Calculated results with some random noise added

We ran approximate r²SCAN on Sn migration by the interstitial mechanism in HfSiO4 [I41/amd] (zircon-type, charge +4) and found that its Em along [0 0 1] is 1.6 eV.
When diffusion of interstitial Hf in CaF₂ [Fm3̄m] (fluorite-type, +4 charge state) is calculated with approximate r²SCAN (remark: 3 of the search's elastic bands or relaxations gave no result, which could hide a lower path; In r2SCAN a form with the displaced host atom further from the guest, or the host further rearranged, lies up to 0.7 eV below the lowest compact form; The r2SCAN search in 324 sites also met a path whose top is at only about 2.3 eV), the E_mig for 3D diffusion is 2.54 eV.
When the P–vacancy pair moving on the Si sublattice in SiC [P6₃mc] (4H, -2 charge state, unpaired electrons: 1) is calculated with approximate HSE06, the Em in the (0 0 1) plane is 3.13 eV.
When diffusion of interstitial Cr in BN [F4̄3m] (zinc-blende, neutral) is calculated with approximate r²SCAN (remark: At the highest saddle the closed shell isn't the lowest electronic state), the E_mig for 3D diffusion is 4.49 eV.
When diffusion of interstitial vanadium in Ge [Fd3̄m] (diamond-cubic, +1 charge state, unpaired electrons: 4) is calculated with approximate HSE06, the E_mig for 3D diffusion is 0.88 eV.
When S migration by the vacancy mechanism in Ga2O3 [C2/m] (β-phase, on O's site, paired with a vacancy of O, charge 0) is calculated with approximate r²SCAN, the Em along [0 1 0] is 3.28 eV.
When diffusion of interstitial H in GaP [F4̄3m] (zinc-blende, +1 charge state) is calculated with approximate HSE06, the E_mig for 3D diffusion is 0.58 eV.
When diffusion of interstitial Ga in SiO₂ [P3₂21] (α-quartz, +3 charge state) is calculated with approximate r²SCAN, the Em along [0 0 1] is 0.06 eV.
When F migration by the interstitial mechanism in WS2 [P63/mmc] (bulk 2H, charge -1) is calculated with approximate r²SCAN (remark: r2SCAN's barrier changed by -0.12 eV from the smaller supercell to the larger, so it may not be converged in the cell's size), the Em in the (0 0 1) plane is 1.31 eV.
We ran approximate HSE06 on diffusion of interstitial He in HfO₂ [Pca2₁] (polar orthorhombic, neutral) and found that its Em along [0 0 1] is 1.44 eV.
We ran approximate r²SCAN on Br migration by the interstitial mechanism in MgO [Fm-3m] (rock-salt, charge +1) (remark: The lowest form's or the saddle's largest moves, in the smaller cell and then in HSE06, add up to over 0.8 Å, so HSE06's value is less sure) and found that its E_mig for 3D diffusion is 2.67 eV.
We ran approximate r²SCAN on diffusion of interstitial Cu in Al₂O₃ [C2/m] (θ-phase, +1 charge state) and found that its Em along [0 1 0] is 0.33 eV.
When the Pt–vacancy pair moving on the Ag sublattice in Ag [Fm3̄m] (fcc) is calculated with approximate r²SCAN, the E_mig for 3D diffusion is 1.4 eV.
When Mn migration by the vacancy mechanism in Pt [Fm-3m] (fcc, on Pt's site, paired with a vacancy of Pt) is calculated with approximate r²SCAN (remark: In r2SCAN the guest polarises the host, so that the supercell has 16 Bohr magnetons at the lowest form, and 8 at the saddle), the E_mig for 3D diffusion is 0.83 eV.
When the Hf–vacancy pair moving on the Ti sublattice in TiO₂ [P4₂/mnm] (rutile, -4 charge state) is calculated with approximate HSE06, the Em along [0 0 1] is 2.29 eV.
We ran approximate r²SCAN on the Al–vacancy pair moving on the Si sublattice in Si [Fd3̄m] (diamond-cubic, -1 charge state) (remark: In r2SCAN, at the lowest form, the triplet lies only +0.06 eV from the closed shell before it relaxes, and it has a path only in the smaller cell) and found that its E_mig for 3D diffusion is 1.72 eV.
When He migration by the interstitial mechanism in SnO [P4/nmm] (tetragonal, charge 0) is calculated with approximate HSE06, the Em in the (0 0 1) plane is 0.37 eV.
When diffusion of interstitial Ge in La₂O₃ [P3̄m1] (hexagonal, neutral) is calculated with approximate r²SCAN (remark: The lowest form's or the saddle's largest moves, in the smaller cell and then in HSE06, add up to over 0.8 Å, so HSE06's value is less sure), the Em in the (0 0 1) plane is 1.35 eV.
We ran approximate HSE06 on diffusion of interstitial Be in ZnTe [F4̄3m] (zinc-blende, +2 charge state) and found that its E_mig for 3D diffusion is 0.78 eV.
We ran approximate r²SCAN on diffusion of interstitial Zr in LaAlO₃ [R3̄c] (rhombohedral, +4 charge state) (remark: In r2SCAN a form with the displaced host atom further from the guest, or the host further rearranged, lies up to 0.5 eV below the lowest compact form) and found that its E_mig for 3D diffusion is 2.96 eV.
We ran approximate r²SCAN on Na migration by the interstitial mechanism in Si3N4 [P63/m] (β-phase, charge +1) and found that its Em along [0 0 1] is 0.17 eV.
We ran approximate r²SCAN on diffusion of interstitial Al in GaN [P6₃mc] (wurtzite, +3 charge state) and found that its Em in the (0 0 1) plane is 1 eV.
We ran approximate r²SCAN on the Ti–vacancy pair moving on the B sublattice in BAs [F4̄3m] (zinc-blende, -2 charge state) (remark: In r2SCAN, at the lowest form, the triplet lies only +0.22 eV from the closed shell before it relaxes, and it has a path only in the smaller cell) and found that its E_mig for 3D diffusion is 3.79 eV.
We ran approximate r²SCAN on diffusion of interstitial Ag in MoS₂ [P6₃/mmc] (bulk 2H, +1 charge state) and found that its Em in the (0 0 1) plane is 0.01 eV.